NbIr/AlN (0001) Schottky contact by ML-r2SCAN with HSE06 band edges (remark: this method failed a lab check) → φBn 2.93 eV
Fr2Ni3S4 in P63/mmc, Ba_{Fr}, in the growth limit that most favours this defect by ML-r2SCAN+rVV10 with HSE06 band edges (remark: further charges may be stable) → E_form (EF at midgap) 1.00 eV
RaMo2TeO9 in P21 by ML-r2SCAN meta-GGA → hole mass 6.5 m0
Ca3(PO4)2 in R-3m, interstitial O by ML-r2SCAN with HSE06 band edges (remark: further charges may be stable) → (+/0) CTL above the VBM 1.30 eV
amorphous Ti0.84La0.09Ba0.07O1.885 by ML-r2SCAN+rVV10 (remark: a learned potential made the glass) → elastic modulus 108 GPa
amorphous S52Te21Ti27 by ML-r2SCAN meta-GGA (remark: a learned potential made the glass) → dielectric constant κ (static) 24.7
Ba10CuB5N12 in Pnnm by ML-r2SCAN+rVV10 → hole mass 2.57 m0
Ca2SrMoO6 in P21/c by ML-r2SCAN meta-GGA → hole mass 6.2 m0